ML-r²SCAN+rVV10 with HSE06 band edges predicts that Pt(001) on Ca-ended CaZrO3(010) (orthorhombic perovskite structure) has an electron barrier of 2.54 eV.